Neural-network predictions for materials that may not exist (not first-principles results):

When orthorhombic Ca6Cu2Sn (space group Immm, orthorhombic) is calculated with ML-DFT (r2SCAN), the B0 is 30.4 GPa.
We ran ML-DFT (r2SCAN) on rhombohedral Ca2Zn9FeCu9 (space group R3m, rhombohedral) and found that its B0 is 97 GPa.
When BaBeOTe (space group P-1) is calculated with ML-DFT (r2SCAN), the B0 is 37.5 GPa.
When triclinic Si6HgSb2Br4 (space group P-1, triclinic) is calculated with ML-r2SCAN+rVV10, the B0 is 21.7 GPa.
We ran ML-DFT (r2SCAN) on orthorhombic Sr2Pt2CuGe3 (space group Amm2, orthorhombic) and found that its B0 is 84 GPa.
When tetragonal Nb3Ga (space group P42/n, tetragonal) is calculated with ML-DFT (r2SCAN), the B0 is 169 GPa.
When joséite-B (Bi4Te2S) is calculated with ML-r2SCAN+D4, the B0 is 32.4 GPa.
When tetragonal ZrTe4MoRhW3 (space group P4/nmm, tetragonal) is calculated with ML-DFT (r2SCAN), the B0 is 48.7 GPa.
We ran ML-DFT (r2SCAN) on tetragonal Sr2YPd4As3 (space group P-4m2, tetragonal) and found that its B0 is 87 GPa.
When orthorhombic Ba3Pd2In3 (space group Cmcm, orthorhombic) is calculated with ML-DFT (r2SCAN), the B0 is 34.4 GPa.
When orthorhombic Sc2Pt3In5 (space group Cmc21, orthorhombic) is calculated with ML-DFT (r2SCAN), the B0 is 110 GPa.
We ran ML-DFT (r2SCAN) on CaNiGa6 (space group P4/mmm) and found that its B0 is 79 GPa.
When tetragonal Nb3Po5Bi3Te5 (space group P-421m, tetragonal) is calculated with ML-r2SCAN+rVV10, the B0 is 37.2 GPa.
We ran ML-DFT (r2SCAN) on monoclinic RbAl7 (space group C2/m, monoclinic) and found that its B0 is 47.7 GPa.
We ran ML-DFT (PBEsol) on FeAl4N5 (space group P3m1) and found that its B0 is 206 GPa.
We ran ML-DFT (r2SCAN) on orthorhombic Ti9Ga5Si2B14 (space group Cmcm, orthorhombic) and found that its B0 is 190 GPa.